Task: estimate the ML-r2SCAN+rVV10 result for a Li (110)/Ti5Si3 (10−10) stack (remark: this method failed a lab check).
Answer: contact angle 0 degrees

Task: estimate the ML-r2SCAN+rVV10 result for MgPtCl6 (#163).
Answer: widest phonon gap 55 cm-1

Q: What does ML-r²SCAN give for Sr2ScAlS5 (#5)?
A: The largest thickness coupling k2 is 1.4 %.

Q: What does ML-r2SCAN+U and HSE06 give for Ba2VTeCl6 (#9)?
A: The largest longitudinal d is 11 pC/N.

Q: What does ML-r²SCAN give for NaAc3GeTe3 (#214)?
A: The vibrational free energy (50 K) is 16 meV/atom.

Task: estimate the ML-r²SCAN result for SrHf2CuSi2 (P-3m1).
Answer: lowest plasmon 15 eV

Task: estimate the ML-r²SCAN result for Al2SnS (#122) (temperature: 300 K).
Answer: median lifetime (heat carriers) 58 ps

Q: What does ML-r²SCAN give for HfNbZn (#38)?
A: The mean interband ε2 from 800 to 2500 nm is 49.

Q: What does ML-r2SCAN+rVV10 give for the (11-20) surface of Al8P6Te3 (P3m1)?
A: The filled surface states above valence top is 0.16 eV.

Q: What does ML-r2SCAN+rVV10 give for La3GeC (#221)?
A: The interband ε2 (2 eV) is 15.

Q: What does ML-r²SCAN give for LaTaFe3 (Imma)?
A: The volume is 18 Å³/atom.

Q: What does ML-r²SCAN give for K6Rb4Zr3AgF23 (Cm)?
A: The magnetic moment is 0.00 μB/atom.